Surrogate-model predictions

ML-estimated r2SCAN+rVV10 run on BaO-terminated BaSnO3(001) covered by Bi(0001) (remark: this method failed a lab check: a work of adhesion's change between two substrates) finished: work of interfacial separation per unit area = 0.36 J m-2
ML-estimated r2SCAN+rVV10 run on orthorhombic CaTi2O4(021)/zircon-type YVO4(100) interface (remark: this method failed a lab check: work of separation) finished: interface separation energy = 2.19 J m-2
ML-estimated r2SCAN+rVV10 run on orthorhombic Pd3Te2(110)/β′-TaRu(111) interface finished: interface separation energy = 3.67 J m-2
ML-estimated r2SCAN+rVV10 run on Pnma PtSi(100) on I41md NbAs(103) finished: interface separation energy = 1.94 J m-2
ML-estimated r2SCAN+rVV10 run on orthorhombic YSi(010)/hexagonal ZrNi3(10-10) interface finished: interface separation energy = 3.29 J m-2
ML-estimated r2SCAN+rVV10 run on Fm-3m La(111) on C2/m Sc2Si2O7(110) (remark: this method failed a lab check: work of separation) finished: interface separation energy = 1.26 J m-2
ML-estimated r2SCAN+rVV10 run on L12 Ni3Si(100)/SiO2(100) [P41212] interface (remark: this method failed a lab check: work of separation) finished: interface separation energy = 2.42 J m-2
ML-estimated r2SCAN+rVV10 run on body-centered tetragonal In(101)/orthorhombic YSi(010) interface finished: interface separation energy = 1.6 J m-2
ML-estimated r2SCAN+rVV10 run on I4/mcm Nb5Si3(110) on P-3m1 BaMg2Bi2(0001) (remark: this method failed a lab check: work of separation) finished: interface separation energy = 1.93 J m-2
ML-estimated r2SCAN+rVV10 run on rutile IrO2(100)/trigonal Ti3O(0001) interface finished: interface separation energy = 7.06 J m-2
ML-estimated r2SCAN+rVV10 run on hexagonal Co(10-11)/trigonal AgScSe2(10-10) interface (remark: this method failed a lab check: work of separation) finished: interface separation energy = 1.85 J m-2
ML-estimated r2SCAN+rVV10 run on C15 PrMg2(110)/cubic YPo(100) interface finished: interface separation energy = 1.28 J m-2
ML-estimated r2SCAN+rVV10 run on TiN(001) on SrVO3(110) (cubic perovskite structure) (remark: this method has passed no lab check, and failed one on pairs that react) finished: work of interfacial separation per unit area = 1.32 J m-2
ML-estimated r2SCAN+rVV10 run on P63mc AlN(10-10) on C2/c LuNbO4(110) finished: interface separation energy = 2.05 J m-2
ML-estimated r2SCAN+rVV10 run on cubic Mo3Si(100)/tetragonal Ta5Si3(211) interface finished: interface separation energy = 4.56 J m-2
ML-estimated r2SCAN+rVV10 run on hexagonal CuAlO2(10-10)/tetragonal WO3(001) interface finished: interface separation energy = 0.46 J m-2
ML-estimated r2SCAN+rVV10 run on Al(001) on MoN-ended MoN(11−20) (δ-MoN structure) (remark: this method has passed no lab check, and failed one on pairs that react) finished: work of interfacial separation per unit area = 3.31 J m-2
ML-estimated r2SCAN+rVV10 run on stannite Cu2CdSnTe4(101)/rhombohedral BiI3(01-12) interface finished: interface separation energy = 0.36 J m-2
ML-estimated r2SCAN+rVV10 run on cubic SrTl(110)/tetragonal Sn(101) interface finished: interface separation energy = 1.33 J m-2
ML-estimated r2SCAN+rVV10 run on fcc Pt(100)/fcc Al(100) interface finished: interface separation energy = 6.08 J m-2
ML-estimated r2SCAN+rVV10 run on trigonal MgI2(0001)/hexagonal Li3P(10-10) interface finished: interface separation energy = 0.17 J m-2
ML-estimated r2SCAN+rVV10 run on monoclinic TaSe3(001)/CsCl-type TbZn(110) interface finished: interface separation energy = 2.09 J m-2
ML-estimated r2SCAN+rVV10 run on Pm-3m TbMg(100) on P4/nmm BiOF(001) (remark: this method failed a lab check: work of separation) finished: interface separation energy = 2.78 J m-2
ML-estimated r2SCAN+rVV10 run on cubic C(100)/tetragonal LiOH(001) interface finished: interface separation energy = 0.46 J m-2
ML-estimated r2SCAN+rVV10 run on VB(111) covered by Ca(111) (remark: this method has passed no lab check, and failed one on pairs that react) finished: work of interfacial separation per unit area = 2.43 J m-2
ML-estimated r2SCAN+rVV10 run on P21/c MoO2(100) on I4/mmm NbPd3(112) finished: interface separation energy = 2.49 J m-2
ML-estimated r2SCAN+rVV10 run on Pnma NaMgF3(010) on Fd-3m La2Sn2O7(100) finished: interface separation energy = 0.89 J m-2
ML-estimated r2SCAN+rVV10 run on monoclinic V2O5(001)/rhombohedral Ba2NF(0001) interface finished: interface separation energy = 1.13 J m-2
ML-estimated r2SCAN+rVV10 run on A15 Cr3Si(110)/cubic MgAl2O4(110) interface (remark: this method failed a lab check: work of separation) finished: interface separation energy = 2.07 J m-2
ML-estimated r2SCAN+rVV10 run on tetragonal SnF4(001)/cubic CaSe(100) interface finished: interface separation energy = 0.55 J m-2
ML-estimated r2SCAN+rVV10 run on Pnma Pt2Ge3(100) on Pm-3m MgAu(110) finished: interface separation energy = 2.1 J m-2
ML-estimated r2SCAN+rVV10 run on cubic LaRh2(111)/tetragonal NbTe4(111) interface finished: interface separation energy = 2.3 J m-2